Formula	Theory	Remark	n-type SBH [eV]
AlGaN₂(101̄0)–Ti₃Au interface	ML-r2SCAN with HSE06 band edges	this method failed a lab check	1.44
Zr2Rh on GaN(000-1)	ML-r2SCAN with HSE06 band edges	this method failed a lab check	0.70